Estimates for ideal, clean interfaces

Fd-3m YRh2(100) on Pm-3m HoMg(100) by ML-predicted r2SCAN+rVV10 => separation work 3.6 J m⁻²
Pm-3m CsHgF3(100) on Fm-3m TbN(100) by ML-predicted r2SCAN+rVV10 => separation work 2.5 J m⁻²
CsCl-type TbMg (100) deposited on orthorhombic Bi2TeO5 (100) by ML-predicted r2SCAN+rVV10 (remark: this method failed a lab check: work of separation) => separation work 3.6 J m⁻²
cubic Nb3Sn (100) deposited on cubic Laves phase NdMg2 (100) by ML-predicted r2SCAN+rVV10 => separation work 2.6 J m⁻²
P-3m1 PtSe2(0001) on Fm-3m ZrO2(111) by ML-predicted r2SCAN+rVV10 (remark: this method failed a lab check: work of separation) => separation work 0.6 J m⁻²
anti-ThCr2Si2-type Gd2BiO2 (001) deposited on orthorhombic PtGe (011) by ML-predicted r2SCAN+rVV10 => separation work 2.3 J m⁻²
413 MAX phase AlTi4N3 (0001) deposited on trigonal AgScSe2 (10-10) by ML-predicted r2SCAN+rVV10 (remark: this method failed a lab check: work of separation) => separation work 2.9 J m⁻²
monoclinic Hf2Te (001) deposited on cubic Ir (110) by ML-predicted r2SCAN+rVV10 => separation work 3.4 J m⁻²